Machine-learning estimates, not calculations

{"compound": "Hf0.5Zr0.5O2 in hafnia's polar orthorhombic form, with Hf and Zr in alternate (001) planes", "system": "Y substituting for Hf directly beside the N_O substitutional defect", "method": "estimated HSE06", "binding energy when E_F lies at mid-gap [eV]": -0.38}
{"compound": "2H-MoS2", "space_group": "P63/mmc", "system": "nearest-neighbour configuration of a single As atom replacing S and one Cu atom in an interstitial position", "method": "estimated HSE06", "binding energy of the complex formed via As_S(-1) + Cu_i(+1) → As_S–Cu_i(0) [eV]": 0.75}
{"compound": "wurtzite GaN", "system": "C on N's site next to Y on Ga's site", "method": "surrogate HSE06", "charge-conserving binding energy for C_N(+3) + Y_Ga(0) → C_N–Y_Ga(+3) [eV]": 0.8}
{"compound": "monoclinic Ga2O3", "system": "S on O's site next to interstitial O", "method": "surrogate HSE06", "neutral binding energy [eV]": 0.58}
{"compound": "4H-SiC", "space_group": "P63mc", "system": "Au in place of one C atom next to Ga in place of one Si atom", "method": "ML-estimated HSE06", "binding energy (positive if they attract) (Au_C(+2) + Ga_Si(0) → Au_C–Ga_Si(+2)) [eV]": 1.46}
{"compound": "zinc-blende SiGe", "system": "1NN complex of the Ga-on-Ge substitution with interstitial Cu, an ordered alloy", "method": "ML-HSE06", "binding energy (positive if they attract) (Fermi level at mid-gap) [eV]": 0.53}
{"compound": "quartz (SiO2)", "space_group": "P3221", "system": "germanium substituting for silicon next to a carbon atom at an interstitial site", "method": "surrogate HSE06", "binding energy at E_F = the valence band's top [eV]": 0.41}
{"compound": "alpha-Al2O3", "space_group": "R-3c", "system": "Sr in place of one Al atom beside Si on the O site", "method": "ML-predicted HSE06", "binding energy (positive if they attract) (Fermi level at mid-gap) [eV]": 0.86}